Values estimated by a neural network for known or invented materials (not first-principles results)

Calculations on H vacancy in C7H10Cr3FAsO12P3 (space group P-1) with ML-HSE06 (remark: further charges may be stable) yield a transition level above valence band (0/-1) of 2.9 eV.
With ML-r2SCAN with HSE06 band edges, we obtain for a Mo3P contact on Si(111) (remark: this method failed a lab check) an electron barrier of 0.5 eV.
Calculations on the (101) face of tetragonal GaAlAg2Se4 (space group I-4, #82) with ML-r2SCAN+rVV10 yield a surface energy of 0.5 J/m2.
With ML-r2SCAN+rVV10, we obtain for W(110) on Pd-ended PdCoO2(0001) (delafossite structure) (remark: this method failed a lab check) a work of separation of 5.9 J/m².
Calculations on a SrHfxGe1−xO3 (x = 0.75)/LaGaxIn1−xO3 (x = 0.5) heterostructure, strained to PrScO3 (001) with an ML model of a dielectric-dependent hybrid with spin–orbit coupling (remark: this method failed a lab check) yield an electron barrier from the first layer into the second of -0.9 eV.
With ML-r²SCAN, we obtain for tetragonal ZnMg6BaO8 (space group P4/mmm, #123) (remark: without LO-TO splitting) a highest zone-center phonon of 659 cm-1.
With ML-r2SCAN+rVV10, we obtain for the (211) surface of Pa2Ir (space group I4/mcm) a work function of 3.6 eV.
Calculations on the (101) face of triclinic In5Sb4Te3Se5 (space group P1, #1) with ML-RPBE yield an adsorption energy of OH by RPBE of 0.0 eV.